Values estimated by a neural network (not simulated directly)

## R-3c In5Cl9(01-12) on Fm-3m TbN(100)
ML-r²SCAN+rVV10 results
remark: this method failed a lab check
work of separation: 0.50 J/m²

## GaAs(110) covered by LaPd3(100)
ML-r²SCAN+rVV10 results
remark: this method failed a lab check
work of separation: 2.21 J/m²

## Co2FeAl(110) covered by ThRh3(110)
ML-r²SCAN+rVV10 results
remark: this method failed a lab check
work of separation: 4.49 J/m²

## MgBr2(0001) covered by CaGeN2(110)
ML-r²SCAN+rVV10 results
remark: this method failed a lab check
work of separation: 0.25 J/m²